1. La3InO6 (Cmc21), interstitial C: an ML model of the study of a defect (r²SCAN, against HSE06's band edges) (remark: further charges may be stable) defect formation energy E_f (EF at midgap, most favorable chemical potentials) 2.10 eV
2. orthorhombic ZnPbP14 (Pnma, No. 62), v_P, in the growth that favours it most: ML-r²SCAN with HSE06 band edges (remark: further charges may be stable) midgap formation energy 1.64 eV
3. rhombohedral Sb2Te2S (R-3m, No. 166), vanadium substitutional on Sb, in the growth that favours it most: ML-r²SCAN+rVV10 with HSE06 band edges (remark: further charges may be stable) midgap formation energy 0.51 eV
4. tetragonal Sr4SbAsO (I4mm, No. 107), As_O, in the growth that favours it most: ML-r²SCAN+rVV10 with HSE06 band edges (remark: further charges may be stable) midgap formation energy 2.85 eV
5. orthorhombic Ba4Ti3O10 (Fmm2, No. 42), Al_Ti, in the growth that favours it most: ML-r²SCAN with HSE06 band edges (remark: further charges may be stable) midgap formation energy 0.25 eV
6. rhombohedral Ag2HfSeO6 (R3, No. 146), Er_Hf: an ML model of the study of a defect (r²SCAN, against HSE06's band edges, with one trapped carrier's self-interaction removed) (remark: further charges may be stable) defect formation energy E_f (EF at midgap, most favorable chemical potentials) 0.88 eV
7. orthorhombic Ca3Cu2O5 (Immm, No. 71), Cl_i: an ML model of the study of a defect (r²SCAN, against HSE06's band edges) (remark: further charges may be stable) defect formation energy E_f (EF at midgap, most favorable chemical potentials) 4.49 eV
8. monoclinic Cu2Al2TeS3 (C2, No. 5), H_i: an ML model of the study of a defect (r²SCAN, against HSE06's band edges) (remark: further charges may be stable) defect formation energy E_f (EF at midgap, most favorable chemical potentials) 1.65 eV